Rough figures, taken from calculations and perturbed at random.

When In0.1875Al0.8125As/Ge on GaAs(110) is treated with approximate HSE06 with spin–orbit coupling, the hole barrier from the first layer into the second is -1.1 eV.
Method: approximate dielectric-dependent hybrid with spin–orbit coupling; property: hole barrier from the first layer into the second; structure: the β-Al<sub>0.5</sub>Ga<sub>1.5</sub>O<sub>3</sub>/β-Al<sub>0.75</sub>In<sub>0.25</sub>GaO<sub>3</sub> heterojunction, coherently strained to (001)-oriented β-Al<sub>0.5</sub>Ga<sub>1.5</sub>O<sub>3</sub> (remark: this method failed a lab check: barrier for holes); value: 0.08 eV.
Property: hole barrier from the first layer into the second; system: the Hg<sub>0.0625</sub>Mg<sub>0.9375</sub>S/Ge heterojunction, coherently strained to (110)-oriented Ge; approximate HSE06 with spin–orbit coupling value: about -2.98 eV.
Within the approximate dielectric-dependent hybrid with spin–orbit coupling approximation, the hole barrier from the first layer into the second for Sr0.5Ca0.5HfO3/SrSn0.75Ti0.25O3 on GdScO3(001) takes the value about 0.0 eV.
